Surrogate-model predictions

Interstitial Na next to interstitial O in α-quartz SiO2 was studied in ML-predicted HSE06, where its association energy for Na_i(+1) + O_i(-1) → Na_i–O_i(0) equals 1.59 eV.
Ni on Y's site next to interstitial O in bixbyite Y2O3 was studied in surrogate HSE06 (remark: shallow levels aren't counted), where its ε(0/-1) − E_V equals 1.66 eV.
Within ML-HSE06, Al in place of one Ge atom next to Mg replacing a Ge atom in quartz-type GeO2 (remark: shallow levels aren't counted) is found to have a +2/+1 ionization level above the VBM of 0.37 eV.
An extra, interstitial copper atom beside calcium in place of one silicon atom in diamond cubic Si [Fd-3m] was studied in ML-HSE06 (remark: shallow levels aren't counted), where its +1/0 charge-state transition energy above the VBM equals 0.42 eV.
The first-neighbour pair formed by the W-on-Sr substitution and Be at a site normally held by Ti in tetragonal SrTiO3 [I4/mcm] was studied in ML-HSE06, where its binding energy associated with Be_Ti(-2) + W_Sr(+1) → Be_Ti–W_Sr(-1) equals 0.25 eV.
F on the O sublattice and an interstitial Ni atom side by side in hafnon, HfSiO4 was studied in ML-predicted HSE06, where its association energy for F_O(+1) + Ni_i(+2) → F_O–Ni_i(+3) equals -0.92 eV.
The first-neighbour pair formed by a single Na interstitial and one C atom in an interstitial position in 4H-SiC was studied in ML-estimated HSE06, where its binding energy associated with C_i(+1) + Na_i(+1) → C_i–Na_i(+2) equals -0.07 eV.
Within ML-HSE06, Si at a site normally held by In adjacent to Ga substituting for P in ZB InP is found to have a defect-pair binding energy for Ga_P(+1) + Si_In(+1) → Ga_P–Si_In(+2) of 0.2 eV.